These calculated values have been blurred a little, so none is exact

C substituting for O neighboring Sr substituting for Hf in monoclinic ordered Hf0.5Zr0.5O2 (space group Pc) (alloy with ordered site occupancy) was studied in approximate HSE06, where its binding energy for C_O^{••} + Sr_Hf′′ ⇌ (C_O-Sr_Hf)^{×} (positive = bound) equals 1.19 eV.
Ni_i diffusion in monoclinic alumina (space group C2/m) (θ-phase, doubly positive, unpaired electrons: 2) was studied in approximate r2SCAN, where its migration energy along [0 1 0] equals 0.72 eV.
N substituting for O neighboring a H interstitial in monoclinic hafnium oxide was studied in approximate HSE06, where its (2+/0) defect level below the bottom of the conduction band equals 3.82 eV.
Within approximate HSE06, Fe on Ga's site next to interstitial Li in β-Ga2O3 (space group C2/m) is found to have a binding energy for Fe_Ga^{•} + Li_i^{•} ⇌ (Fe_Ga-Li_i)^{••} (positive = bound) of -0.24 eV.
A substitutional Sn dopant neighboring a Co interstitial in silicon was studied in approximate HSE06 (remark: at or just beyond a band edge in HSE06), where its (+/0) defect level above the top of the valence band equals 1.21 eV.
Si on C's site next to interstitial F in 4H-SiC (space group P63mc) was studied in approximate HSE06, where its binding energy for Fermi energy at the conduction band edge (positive = bound) equals 0.47 eV.
Pt migration by the interstitial mechanism in SiO2 (space group P3221) (α-quartz, charge 0) was studied in approximate r2SCAN, where its migration energy along [0 0 1] equals 0.51 eV.